Machine-learning estimates, not calculations

cubic SrMg(100) grown on cubic LaH2(111) was studied in estimated r2SCAN+rVV10, where its W_sep equals 1.1 J/m2. Within estimated r2SCAN+rVV10, cubic SrSe(100) grown on orthorhombic FeAs2(101) is found to have a W_sep of 0.8 J/m2.